Approximate values from a learned model (not simulated directly)

Calculations on Li13H14N6O3 [P-1] with ML-r2SCAN+rVV10 shifted to the HSE06 gap yield an ideal solar cell efficiency η (thickness L = 0.5 μm, direct absorption) of 0.1 %.

Calculations on Co4SnSe8 [F-43m] with ML-r2SCAN shifted to the HSE06 gap yield an ideal solar cell efficiency η (thickness L = 0.5 μm, direct absorption) of 16.2 %.

With ML-r2SCAN+rVV10 shifted to the HSE06 gap, we obtain for Cs2SnZn2Te4 [C2/m] an ideal solar cell efficiency η (thickness L = 0.5 μm, direct absorption) of 18.3 %.

With ML-r2SCAN shifted to the HSE06 gap with spin–orbit coupling, we obtain for YAuSnS3 [Cmcm] an ideal solar cell efficiency η (thickness L = 0.5 μm, direct absorption) of 17.4 %.

With ML-r2SCAN shifted to the HSE06 gap, we obtain for YZrSbO6 [C2/m] an ideal solar cell efficiency η (thickness L = 0.5 μm, direct absorption) of 0.0 %.

With ML-r2SCAN shifted to the HSE06 gap, we obtain for Li2YTcN4 [Pmn2_1] an ideal solar cell efficiency η (thickness L = 0.5 μm, direct absorption) of 3.8 %.

Calculations on CoNb2(P2O7)3 [P2_1/c] with ML-r2SCAN+U shifted to the HSE06 gap yield an ideal solar cell efficiency η (thickness L = 0.5 μm, direct absorption) of 3.3 %.

Calculations on AgAuF4 [P6_3cm] with ML-r2SCAN shifted to the HSE06 gap with spin–orbit coupling yield an ideal solar cell efficiency η (thickness L = 0.5 μm, direct absorption) of 8.9 %.

With ML-r2SCAN+rVV10 shifted to the HSE06 gap, we obtain for Cd4Te3S [Pmn21] an ideal solar cell efficiency η (thickness L = 0.5 μm, direct absorption) of 27.7 %.

Calculations on AgLaF4 [I41md] with ML-r2SCAN shifted to the HSE06 gap with spin–orbit coupling yield an ideal solar cell efficiency η (thickness L = 0.5 μm, direct absorption) of 0.0 %.

With ML-r2SCAN shifted to the HSE06 gap with spin–orbit coupling, we obtain for Cs2AcBiO4 [P2/m] an ideal solar cell efficiency η (thickness L = 0.5 μm, direct absorption) of 6.1 %.

Calculations on C14H12Cl2Br2O [P-1] with ML-r2SCAN+rVV10 shifted to the HSE06 gap yield an ideal solar cell efficiency η (thickness L = 0.5 μm, direct absorption) of 0.1 %.

With ML-r2SCAN+rVV10 shifted to the HSE06 gap, we obtain for Cs3OCl [Pnma] an ideal solar cell efficiency η (thickness L = 0.5 μm, direct absorption) of 2.2 %.

With ML-r2SCAN shifted to the HSE06 gap, we obtain for NbVO5 [P2_1/c] an ideal solar cell efficiency η (thickness L = 0.5 μm, direct absorption) of 0.9 %.

Calculations on Rb2RaTi3O8 [R3m] with ML-r2SCAN shifted to the HSE06 gap yield an ideal solar cell efficiency η (thickness L = 0.5 μm, direct absorption) of 0.0 %.

Calculations on Ag3As3O6(PO4)2 [P2_1/c] with ML-r2SCAN shifted to the HSE06 gap yield an ideal solar cell efficiency η (thickness L = 0.5 μm, direct absorption) of 2.5 %.

Calculations on Cu2Fe3USe6 [Fmmm] with ML-r2SCAN+rVV10 shifted to the HSE06 gap yield an ideal solar cell efficiency η (thickness L = 0.5 μm, direct absorption) of 26.4 %.

Calculations on C19F16O [Cc] with ML-r2SCAN+rVV10 shifted to the HSE06 gap yield an ideal solar cell efficiency η (thickness L = 0.5 μm, direct absorption) of 1.7 %.

With ML-r2SCAN+rVV10 shifted to the HSE06 gap, we obtain for C12H7I2N [P2_1] an ideal solar cell efficiency η (thickness L = 0.5 μm, direct absorption) of 2.2 %.

Calculations on Sr4LiSb2P [P-1] with ML-r2SCAN+rVV10 shifted to the HSE06 gap yield an ideal solar cell efficiency η (thickness L = 0.5 μm, direct absorption) of 24.7 %.

With ML-r2SCAN+rVV10 shifted to the HSE06 gap, we obtain for Ca4SnSe5 [I4/mmm] an ideal solar cell efficiency η (thickness L = 0.5 μm, direct absorption) of 30.0 %.

Calculations on Mn2O2(AsO4) [P212121] with ML-r2SCAN+U shifted to the HSE06 gap yield an ideal solar cell efficiency η (thickness L = 0.5 μm, direct absorption) of 21.6 %.

Calculations on HfSi7O16 [P3_121] with ML-r2SCAN shifted to the HSE06 gap yield an ideal solar cell efficiency η (thickness L = 0.5 μm, direct absorption) of 0.0 %.

With ML-r2SCAN shifted to the HSE06 gap with spin–orbit coupling, we obtain for CsNbF6 [P4_2/mcm] an ideal solar cell efficiency η (thickness L = 0.5 μm, direct absorption) of 0.1 %.

With ML-r2SCAN shifted to the HSE06 gap, we obtain for FrAlH2 [Cmcm] an ideal solar cell efficiency η (thickness L = 0.5 μm, direct absorption) of 30.9 %.

With ML-r2SCAN shifted to the HSE06 gap, we obtain for LaLiOSe [P4/nmm] an ideal solar cell efficiency η (thickness L = 0.5 μm, direct absorption) of 0.2 %.

Calculations on LiSr2Zn2Bi3 [P6_3/mmc] with ML-r2SCAN shifted to the HSE06 gap yield an ideal solar cell efficiency η (thickness L = 0.5 μm, direct absorption) of 8.6 %.

With ML-r2SCAN shifted to the HSE06 gap, we obtain for Rb2NaInF6 [Fm-3m] an ideal solar cell efficiency η (thickness L = 0.5 μm, direct absorption) of 0.0 %.

Calculations on CaAs [P-62m] with ML-r2SCAN+rVV10 shifted to the HSE06 gap yield an ideal solar cell efficiency η (thickness L = 0.5 μm, direct absorption) of 0.7 %.

Calculations on KNaMoS4 [P2_1/m] with ML-r2SCAN+rVV10 shifted to the HSE06 gap yield an ideal solar cell efficiency η (thickness L = 0.5 μm, direct absorption) of 13.9 %.

With ML-r2SCAN shifted to the HSE06 gap, we obtain for LaPuN2Cl [P21/m] an ideal solar cell efficiency η (thickness L = 0.5 μm, direct absorption) of 22.6 %.

Calculations on Tl4Ca3Cl10 [I4/mmm] with ML-r2SCAN+rVV10 shifted to the HSE06 gap yield an ideal solar cell efficiency η (thickness L = 0.5 μm, direct absorption) of 0.0 %.